ML estimates (not simulated directly):

## Mg2HfO4 in P4122
ML-r²SCAN+rVV10 results
splitting of the top two valence bands: 0.003 eV